Read every value below as a machine-learned estimate of what the stated method would give, not as a calculation or measurement. Some random noise has been added.

If surrogate HSE06 is used for a pair of adjacent defects in SiGe, ordered as zinc blende (the real alloy is random) comprising one Au atom in place of a host Ge atom and Hf on the Ge sublattice, the resulting binding energy (energy released when two neutral defects form a neutral pair) is 0.74 eV.
The surrogate HSE06 result for the sequential binding energy (energy with which the preformed neutral cluster holds one further neutral interstitial) of a single S interstitial trapped by a complex of one vacancy and four N on adjoining lattice sites in silicon is about 1.2 eV.
With exchange and correlation described by surrogate HSE06, the interstitial detachment energy (cost of moving the added interstitial far from the cluster, all species neutral) for germanium containing a single Cu interstitial attached to a cluster of four Se substituted next to a vacancy is 1.2 eV.
The surrogate r2SCAN+rVV10 value of the impurity-modified work of separation for LaScO3(010) (orthorhombic perovskite structure) covered first with F at 3/4 monolayer coverage and then with Mo(110) (remark: this method failed a lab check: a work of adhesion's change between two substrates) is 1.8 J/m2.
For Pb(111) bonded to B-ended aluminium diboride-type TaB2(0001) with a sheet density of 8.1e14 F atoms per cm² in between (remark: this method has passed no lab check, and failed one on pairs that react), the relaxed work of separation expected from surrogate r2SCAN+rVV10 is 1.2 J/m².
Question: For a defect pair in silicon with the Na interstitial next to interstitial Ru, what is the defect-pair binding energy (all species neutral, positive for attraction) in surrogate HSE06? Answer: 1.1 eV.
The surrogate HSE06 prediction for the pairwise binding energy of the nearest-neighbour configuration of one O atom in place of a host Si atom and one Co atom in an interstitial position in SiGe (remark: all defects neutral) is 1.4 eV.
Estimated best-site segregation energy (interface minus semiconductor interior) for the Te_Ge substitutional defect at the interface of ZrNi3 (relaxed from COD 1523228) on Ge(001) (remark: an idealized interface) (surrogate r2SCAN): -1.99 eV.
As for a single F interstitial in the interfacial region of Er5Si3/SiGe(001) (remark: an idealized interface), the interface segregation energy (referenced to the dopant inside the semiconductor, negative if the best interface site attracts it) with surrogate r2SCAN comes out at -2.53 eV.
Question: For one Al atom in place of a host Si atom at the plane of contact between La and Si(111) (remark: an idealized interface), what is the segregation energy (final minus initial energy as the dopant leaves the semiconductor interior for the best interface site) in surrogate r2SCAN? Answer: -0.62 eV.
System: the Ni_i defect immediately neighbouring a vacancy left by a missing B atom in BN (F-43m); functional: surrogate HSE06; pair binding energy (neutral charge states, negative if unbound): 11.6 eV.
We consider the Mg(0001)/MgO(001) (rock salt structure) interface with 1.3e15 C atoms per square centimetre (remark: not checked against measurements), for which the surrogate r2SCAN work of adhesion (energy per area to part the interface into relaxed surfaces, leaving the impurity where the energy is lower) is about 0.0 J/m².
Based on surrogate r2SCAN, the dopant segregation energy for an interface between TaGe2 and Si(001) containing Pt at an interstitial site (remark: an idealized interface) is estimated at about -1.95 eV.
The surrogate r2SCAN+rVV10 value of the relaxed separation work (lower of the values for leaving the impurity on the film or on the substrate) for WSi2(001) (molybdenum disilicide structure) covered first with Zr at 2/3 monolayer coverage and then with K(110) (remark: this method has passed no lab check, and failed one on pairs that react) is 1.0 J/m².
We report the surrogate r2SCAN relaxed work of separation (impurity left on the energetically preferred surface) for the Cu(111)-on-MoO3(100) (molybdite structure) interface carrying 7.0 atoms/nm² of Cl (remark: not checked against measurements) as about 0.03 J/m².
